crystal & method & remark & work of separation [J/m²] \\
\hline
Ca$_4$Sb$_2$O (001) [I4/mmm]/NiMnSb (111) [F$\bar{4}$3m] junction & ML-r²SCAN+rVV10 & this method failed a lab check & 1.63 \\
gold (110) [Fm$\bar{3}$m]/SrMg$_2$Bi$_2$ (0001) [P$\bar{3}$m1] junction & ML-r²SCAN+rVV10 & this method failed a lab check & 1.71 \\
platinum silicide (101) [Pnma]/RbYS$_2$ (10$\bar{1}$1) [R$\bar{3}$m] junction & ML-r²SCAN+rVV10 & this method failed a lab check & 0.80 \\
potassium sulfate (001) [Pnma]/barium titanate (210) [P4mm] junction & ML-r²SCAN+rVV10 & this method failed a lab check & 0.83 \\
titanium monoboride (001) [Pnma]/manganese antimonide (10$\bar{1}$0) [P6$_3$/mmc] junction & ML-r²SCAN+rVV10 & this method failed a lab check & 2.39 \\
BaMg$_2$As$_2$ (0001) [P$\bar{3}$m1]/zinc germanium phosphide (110) [I$\bar{4}$2d] junction & ML-r²SCAN+rVV10 & this method failed a lab check & 0.88 \\
bismuth (0001) [R$\bar{3}$m]/molybdenum ditelluride (0001) [P6$_3$/mmc] junction & ML-r²SCAN+rVV10 & this method failed a lab check & 0.32 \\
copper gallium diselenide (101) [I$\bar{4}$2d]/tin dioxide (100) [P4$_2$/mnm] junction & ML-r²SCAN+rVV10 & this method failed a lab check & 0.67 \\
iron diselenide (010) [Pnnm]/beryllium telluride (110) [F$\bar{4}$3m] junction & ML-r²SCAN+rVV10 & this method failed a lab check & 0.71 \\
Fm-3m Au(111) on Pmc21 InGaN2(010) [wurtzite (10-10)] & ML-r²SCAN+rVV10 & this method failed a lab check & 1.85 \\
cadmium bromide (0001) [P6$_3$mc] [4H polytype]/tellurium trioxide (10$\bar{1}$1) [R$\bar{3}$c] junction & ML-r²SCAN+rVV10 & this method failed a lab check & 0.38 \\
P-6m2 InSe(0001) on Pm-3m LaSn3(110) & ML-r²SCAN+rVV10 & this method failed a lab check & 0.60 \\
barium stannate (100) [Pm$\bar{3}$m]/molybdenum disulfide (0001) [P6$_3$/mmc] junction & ML-r²SCAN+rVV10 & this method failed a lab check & 0.56 \\
MgRh$_2$O$_4$ (110) [Fd$\bar{3}$m]/PtMnO$_3$ (100) [P4mm] junction & ML-r²SCAN+rVV10 & this method failed a lab check & 2.66 \\
zirconium trisulfide (001) [P2$_1$/m]/cesium hydride (100) [Fm$\bar{3}$m] junction & ML-r²SCAN+rVV10 & this method failed a lab check & 0.25 \\
germanium (111) [Fd$\bar{3}$m]/palladium disulfide (001) [Pbca] junction & ML-r²SCAN+rVV10 & this method failed a lab check & 0.87 \\